The following values are all machine-learning estimates of the named functional's results, rather than calculations or measurements. Some random noise has been added.

Next is the Pt–Ta complex (Pt<sub>i</sub>–Ta<sub>Si</sub>) in zinc-blende Si<sub>0.5</sub>Ge<sub>0.5</sub> (alloy in an ordered configuration), where ML-predicted hybrid DFT (HSE06) puts the pairing energy (isolated defects minus complex) for neutral defects at about 1.13 eV.
The total neutral-cluster binding energy obtained with ML-predicted hybrid DFT (HSE06) for a vacancy decorated with three Be and one Ga on adjacent substitutional sites in diamond cubic Si (Fd-3m) is about 5.7 eV.
At the ML-predicted hybrid DFT (HSE06) level, the binding energy (energy released on pairing) for neutral defects for the Ba-Sn pair (Ba_Si–Sn_Si) in diamond cubic silicon is about 0.22 eV.
When the Ti–H complex (Ti_{i}–H_{Ge}) in Ge (germanium) is treated with ML-predicted hybrid DFT (HSE06), the complex binding energy for neutral defects (positive means attraction) is about 2.85 eV.
Based on ML-predicted hybrid DFT (HSE06), the complex binding energy (neutral defects, positive = bound) for Wᵢ–Scᵢ in elemental silicon is estimated at about 0.8 eV.
Density functional theory with ML-predicted hybrid DFT (HSE06) puts the binding energy (positive if they attract) (between neutral defects) for the Au_Si-Pdᵢ complex in Si at about 1.1 eV.
For a system consisting of W on Si's site next to interstitial Pt in diamond cubic Si (Fd-3m), the ML-predicted hybrid DFT (HSE06) binding energy (positive if they attract) (between neutral defects) is 1.24 eV.
ML-predicted hybrid DFT (HSE06) binding energy (positive if they attract) (between neutral defects) for a Li–B defect pair (Li_{Ge}–Bᵢ) in Ge: 3.75 eV.
The ML-predicted hybrid DFT (HSE06) prediction for the complex binding energy (neutral defects, > 0 is attractive) of interstitial Cr next to interstitial Pd in diamond cubic Si (Fd-3m) is about 1.0 eV.
Checked the ML-predicted hybrid DFT (HSE06) complex binding energy (energy cost of separating the pair) for neutral defects for the In_Si–Y_Ge complex in zinc-blende Si0.5Ge0.5 (F-43m, #216, ordered alloy structure) and got about 0.7 eV.
The entry for a pair made of a substitutional boron impurity at the germanium site and a substitutional aluminum impurity at the germanium site in zinc blende Si0.5Ge0.5 (No. 216, alloy in an ordered configuration) records the ML-predicted hybrid DFT (HSE06) association energy (positive means attraction) for neutral pair from neutral constituents as -0.1 eV.
Entry for a vacancy decorated with three Sn on adjacent substitutional sites in diamond-cubic Ge (Fd-3m) after capturing an extra tantalum atom between lattice sites (remark: all defects neutral): ML-predicted hybrid DFT (HSE06) interstitial-to-cluster binding energy = 2.4 eV.
Next is O on Si's site next to interstitial F in zinc-blende SiGe (F-43m, an ordered alloy), where ML-predicted hybrid DFT (HSE06) puts the binding energy (positive if they attract) (between neutral defects) at 1.9 eV.
ML-predicted hybrid DFT (HSE06) predicts the binding energy of the complex (positive if bound) for neutral defects for La on Si's site next to Sb on Ge's site in zinc-blende SiGe (F-43m, an ordered alloy) to be 1.8 eV.
For a vacancy–Ba defect pair (V_Ge–Ba_Ge) in zinc-blende SiGe (an ordered alloy), the pair binding energy (positive = bound) for neutral pair from neutral constituents at the ML-predicted hybrid DFT (HSE06) level of theory is about 2.9 eV.
Our ML-predicted hybrid DFT (HSE06) estimate of the interstitial trapping energy (energy before capture minus energy after, neutral charge states throughout) for the complex formed when an extra oxygen atom between lattice sites joins the vacancy-centred B4V cluster in Si is 1.7 eV.
With exchange and correlation described by ML-predicted hybrid DFT (HSE06), the binding energy (positive if they attract) (between neutral defects) for vanadium at a substitutional site next to Sb at a substitutional site in diamond-cubic germanium (#227) is 0.7 eV.
Q: What is the ML-predicted hybrid DFT (HSE06) E_bind (neutral pair from neutral constituents, positive = bound) for the F-Nb pair (F_i–Nb_i) in Ge? A: 1.1 eV.
